Machine-learned estimates follow: all values approximate what the named method would give, and none is a calculation or measurement. Some random noise has been added.

Estimated r2SCAN predicts the segregation energy (energy change on moving the dopant from inside the semiconductor to its most stable interface site) for a single sulfur interstitial placed at the Zr0.9Al0.1O1.95-on-Si(001) interface (remark: an idealized interface; a learned potential made the glass) to be -2.8 eV.
The predicted work of adhesion (energy per area to part the interface into relaxed surfaces, leaving the impurity where the energy is lower) for the Au(111)/baddeleyite-type HfO2(-111) junction incorporating 12.6 boron atoms per square nanometre (remark: this method failed a lab check: a work of adhesion's change between two substrates), using estimated r2SCAN+rVV10, is 1.4 J/m2.
Q: What is the estimated r2SCAN separation energy per unit area (after relaxation, impurity kept on the side that minimizes the energy) for an overlayer of TiN(001) on zinc blende-type SiC(110) with sulfur at 0.12 monolayer coverage at the buried interface (remark: not checked against measurements)? A: 0.31 J/m2.
The estimated HSE06 binding energy (positive if they attract) (between neutral defects) for sodium at an interstitial site complexed with palladium at an interstitial site in gallium monoarsenide is 0.95 eV.
If you need the dopant segregation energy (best interface site relative to the semiconductor interior, negative if the interface is preferred) for one copper atom in an interstitial position in the interfacial region of CuTe (relaxed from COD 1526237)/Si(110) (remark: an idealized interface), estimated r2SCAN gives about -1.7 eV.
